- Ti₃AlSe in No. 221: ML-DFT-r2SCAN ε_2 at 0.5 eV excluding the intraband (Drude) term 49
- Ca3Mg2In3 in Immm: ML-DFT-r2SCAN ε_2 at 0.5 eV excluding the intraband (Drude) term 52
- Sc₄AlZnPd₄Au in No. 8: ML-DFT-r2SCAN ε_2 at 0.5 eV excluding the intraband (Drude) term 86
- Sc₆Ga₆CoPdRu₄ in No. 166: ML-DFT-r2SCAN ε_2 at 0.5 eV excluding the intraband (Drude) term 71
- Hf₂ZrPt₂ in No. 127: ML-DFT-r2SCAN ε_2 at 0.5 eV excluding the intraband (Drude) term 85
- ZrNbC in No. 156: ML-DFT-r2SCAN ε_2 at 0.5 eV excluding the intraband (Drude) term 37.4
- CaNi8Zn4 in I4/mmm: ML-DFT-r2SCAN ε_2 at 0.5 eV excluding the intraband (Drude) term 90
- Y3ScIr4 in P4/mmm: ML-DFT-r2SCAN ε_2 at 0.5 eV excluding the intraband (Drude) term 96